orthorhombic Be2SnSiN4 (Pmn21), temperature: 300 K by ML-r2SCAN meta-GGA => isotopically pure lattice thermal conductivity 28.9 W/(m K)
rhombohedral ZnAl2S4 (R3), temperature: 300 K by ML-r2SCAN+rVV10 => isotopically pure lattice thermal conductivity 10.7 W/(m K)
SrCuInS3 (C2), temperature: 300 by ML-r2SCAN+rVV10 => mean lattice thermal conductivity with one isotope of each element at 300 K by the Boltzmann equation in r2SCAN 1.32 W/(m K)
Na2S (Fm-3m), at 300 K by ML-r2SCAN+rVV10 => isotopically pure lattice thermal conductivity 7.0 W/(m K)
monoclinic Ga2Al2GeTe4 (C2), temperature: 300 by ML-r2SCAN+rVV10 => mean lattice thermal conductivity with one isotope of each element at 300 K by the Boltzmann equation in r2SCAN 7.6 W/(m K)
tetragonal LiMnAs (P4/nmm), temperature: 300 K by ML-r2SCAN meta-GGA => isotopically pure lattice thermal conductivity 8.2 W/(m K)
tetragonal BaPtTe2 (P4/mbm) by ML-r2SCAN meta-GGA => mean lattice thermal conductivity with one isotope of each element at 300 K by the Boltzmann equation in r2SCAN 1.43 W/(m K)
Lu2S3 (Ia-3) by ML-r2SCAN+rVV10 => mean lattice thermal conductivity with one isotope of each element at 300 K by the Boltzmann equation in r2SCAN 6.4 W/(m K)
orthorhombic Zn3SeS2 (Cmc21), temperature: 300 by ML-r2SCAN+rVV10 => mean lattice thermal conductivity with one isotope of each element at 300 K by the Boltzmann equation in r2SCAN 20.0 W/(m K)
AlTe (P63/mmc), at 300 K by ML-r2SCAN+rVV10 => isotopically pure lattice thermal conductivity 18.7 W/(m K)
orthorhombic Mg6Co(CN2)2N3 (P21212), temperature: 300 K by ML-r2SCAN meta-GGA => isotopically pure lattice thermal conductivity 8.7 W/(m K)
orthorhombic Na2ZnTi2O6 (Fdd2), temperature: 300 K by ML-r2SCAN meta-GGA => isotopically pure lattice thermal conductivity 2.50 W/(m K)
hexagonal Fr2HgTe2 (P-6) by ML-r2SCAN meta-GGA => mean lattice thermal conductivity with one isotope of each element at 300 K by the Boltzmann equation in r2SCAN 0.309 W/(m K)
orthorhombic La3ScTe6 (Pna21) by ML-r2SCAN+rVV10 => mean lattice thermal conductivity with one isotope of each element at 300 K by the Boltzmann equation in r2SCAN 1.06 W/(m K)
CoInS (P213) by ML-r2SCAN+rVV10 => mean lattice thermal conductivity with one isotope of each element at 300 K by the Boltzmann equation in r2SCAN 6.2 W/(m K)
orthorhombic RbNaNiP2 (Cmcm) by ML-r2SCAN+rVV10 => mean lattice thermal conductivity with one isotope of each element at 300 K by the Boltzmann equation in r2SCAN 1.96 W/(m K)
monoclinic Y2MnTe4 (C2/m), temperature: 300 K by ML-r2SCAN+rVV10 => isotopically pure lattice thermal conductivity 1.71 W/(m K)
BaLu2ThMo2O12 (P212121) by ML-r2SCAN+rVV10 => mean lattice thermal conductivity with one isotope of each element at 300 K by the Boltzmann equation in r2SCAN 1.59 W/(m K)
rhombohedral LuMgHfN3 (R3m), temperature: 300 by ML-r2SCAN+rVV10 => mean lattice thermal conductivity with one isotope of each element at 300 K by the Boltzmann equation in r2SCAN 17.7 W/(m K)
BaTiRuO6 (P3m1), at 300 K by ML-r2SCAN meta-GGA => isotopically pure lattice thermal conductivity 2.15 W/(m K)
YAsS3 (P21/c) by ML-r2SCAN+rVV10 => mean lattice thermal conductivity with one isotope of each element at 300 K by the Boltzmann equation in r2SCAN 1.58 W/(m K)
Ba6P3Br2Cl (P63/mmc), at 300 K by ML-r2SCAN meta-GGA => isotopically pure lattice thermal conductivity 1.14 W/(m K)
trigonal La2Y4FeN7 (P-3m1), temperature: 300 K by ML-r2SCAN meta-GGA => isotopically pure lattice thermal conductivity 6.5 W/(m K)
tetragonal Tl2InTaS5 (I4/mmm), temperature: 300 K by ML-r2SCAN+rVV10 => isotopically pure lattice thermal conductivity 0.80 W/(m K)